Estimated by a model fitted to DFT

ML-predicted HSE06 run on α-quartz SiO2, C_O-V_Si pair (remark: shallow levels aren't counted) finished: +2/+1 level, VBM-referenced = 3.52 eV
ML-predicted HSE06 run on β-Ga2O3, complex of Mg at a Ga site and Te replacing an O atom (remark: shallow levels aren't counted) finished: +1/-1 ionization level above the VBM = 2.16 eV
ML-estimated HSE06 run on HfZrO4 [Pc], complex of magnesium replacing a hafnium atom and an extra, interstitial oxygen atom, an ordered alloy (remark: shallow levels aren't counted) finished: ε(-2/-4) above the valence band maximum = 2.63 eV
ML-estimated HSE06 run on baddeleyite (ZrO2), nearest-neighbour configuration of Se at a site normally held by O and the Sr-on-Zr substitution (remark: shallow levels aren't counted) finished: transition level above valence band (+2/0) = 1.51 eV
ML-estimated HSE06 run on wurtzite AlN, Ti on Al's site next to interstitial Ni (remark: shallow levels aren't counted) finished: thermodynamic 0/-1 level above the valence band = 4.83 eV
estimated HSE06 run on bixbyite In2O3, one Be atom in place of a host In atom in the first coordination shell of the Si_In substitutional defect (remark: shallow levels aren't counted) finished: (+2/+1) level measured from the valence band maximum = 0.89 eV
ML-HSE06 run on 4H-SiC, Co_i-K_i complex (remark: shallow levels aren't counted) finished: transition level above valence band (+3/+2) = 0.12 eV
surrogate HSE06 run on orthorhombic Si2N2O, one Te atom in place of a host O atom adjacent to Nb at a site normally held by Si (remark: shallow levels aren't counted) finished: thermodynamic charge transition level (+1/0) from the valence band = 3.32 eV
surrogate HSE06 run on C [Fd-3m], extra, interstitial C atom paired with a F interstitial (remark: shallow levels aren't counted) finished: (-1/-2) level measured from the valence band maximum = 5.14 eV
ML-estimated HSE06 run on α-Al2O3, Mg at an Al site beside substitutional Mg on the Al sublattice (remark: shallow levels aren't counted) finished: transition level for 0/-1 relative to the VBM = 0.9 eV
ML-predicted HSE06 run on monoclinic HfO2, complex of an extra Cu atom between lattice sites and Nb at a site normally held by Hf at nearest-neighbour separation (remark: shallow levels aren't counted) finished: location of ε(+1/0) above the valence band edge = 4.09 eV